| Formula | Space group | Case | Method | Remark | Result |
|---|---|---|---|---|---|
| amorphous S56Zn36Sb8 | - | - | ML-r²SCAN with HSE06's shift | a learned potential made the glass; this method failed a lab check | estimated Tauc gap 2.18 eV |
| amorphous La0.96Hf0.04OxNy (N/(N+O) = 0.15) | - | - | ML-r²SCAN with HSE06's shift | a learned potential made the glass; this method failed a lab check | estimated Tauc gap 3.17 eV |
| ordered Mg1.5Zn0.5BBrN2 | P-1 | nitrogen self-interstitial (N_i) | ML-HSE06 | further charges may be stable | (0/+) thermodynamic transition level above the valence band edge 0.84 eV |
| LiYGe2Se4 | Cm | (011) surface | ML-r2SCAN | - | ionization potential 4.96 eV |
| Sr0.5Pb0.5HfO3/LaLu0.75Y0.25O3 on LaGaO3(001) | - | - | an ML model of a dielectric-dependent hybrid+SOC | this method failed a lab check | band offset VBM(Sr0.5Pb0.5HfO3) − VBM(LaLu0.75Y0.25O3) 0.29 eV |
| Mg3BeTe4 | I-42m | (001)-oriented surface, from the bulk band edges | ML-HSE06 | - | ionization potential 6.80 eV |
| CaPtWS6 | P312 | - | ML-r2SCAN | - | enthalpy of formation -0.84 eV atom⁻¹ |
| CuPtSbS3 | P212121 | - | ML-r²SCAN, over all directions | - | electron effective mass m* 0.61 m0 |